Surrogate-model predictions

ML-predicted r2SCAN+rVV10 gives P4/mbm V3B2(201) on Pnma Bi2S3(100) (remark: this method failed a lab check: work of separation) a work of separation per unit area of 2.12 J m⁻².
ML-predicted r2SCAN+rVV10 predicts that trigonal TiTe2(0001) on cubic BAs(110) (remark: this method failed a lab check: work of separation) has a work of separation per unit area of 0.31 J m⁻².
ML-predicted r2SCAN+rVV10 gives P-3m1 Ta2C(01-11) on C2/m NbSb2(20-1) a work of separation per unit area of 2.42 J m⁻².
ML-predicted r2SCAN+rVV10 gives hexagonal Hf3Al3C5(0001) on hexagonal InGaO3(0001) (remark: this method failed a lab check: work of separation) a work of separation per unit area of 2.78 J m⁻².
ML-predicted r2SCAN+rVV10 predicts that cubic Fe(110) on monoclinic XeF4(10-2) (remark: this method failed a lab check: work of separation) has a work of separation per unit area of 3.34 J m⁻².
ML-predicted r2SCAN+rVV10 predicts that Fm-3m Pt(100) on P-43m Cu3NbSe4(100) (remark: this method failed a lab check: work of separation) has a work of separation per unit area of 1.79 J m⁻².
ML-predicted r2SCAN+rVV10 gives cubic NdPdBi(110) on hexagonal CdSe(11-20) a work of separation per unit area of 1.01 J m⁻².
ML-predicted r2SCAN+rVV10 gives cubic DyH2(111) on monoclinic Ni3Sn4(001) a work of separation per unit area of 1.72 J m⁻².
ML-predicted r2SCAN+rVV10 predicts that cubic ZrC(100) on cubic Pt(111) has a work of separation per unit area of 3.56 J m⁻².
ML-predicted r2SCAN+rVV10 gives Fm-3m Ca(100) on P4/nmm AgLaOS(001) (remark: this method failed a lab check: work of separation) a work of separation per unit area of 2.77 J m⁻².
ML-predicted r2SCAN+rVV10 gives trigonal Hf2N2S(01-11) on trigonal Te(10-10) a work of separation per unit area of 0.47 J m⁻².
ML-predicted r2SCAN+rVV10 gives Pm-3n V3Sn(100) on Pm-3m YZn(110) a work of separation per unit area of 2.74 J m⁻².
ML-predicted r2SCAN+rVV10 predicts that the InTaO4(010) (wolframite structure)/Tl(0001) interface (remark: this method failed a lab check: a work of adhesion's change between two substrates) has an interface separation energy of 0.71 J m⁻².
ML-predicted r2SCAN+rVV10 predicts that tetragonal Nb5Se4(110) on cubic Ni3Si(110) has a work of separation per unit area of 2.45 J m⁻².
ML-predicted r2SCAN+rVV10 predicts that Pnma Fe3C(110) on P63/mmc Ta2AlC(0001) has a work of separation per unit area of 4.81 J m⁻².
ML-predicted r2SCAN+rVV10 gives orthorhombic Co2Si(100) on cubic PbF2(111) (remark: this method failed a lab check: work of separation) a work of separation per unit area of 1.08 J m⁻².